# Machine-learning estimates (not first-principles results)

Within ML-r²SCAN, Sc5Ge3Sn [#193] is found to have a ρ(300 K) of 81 μΩ-cm.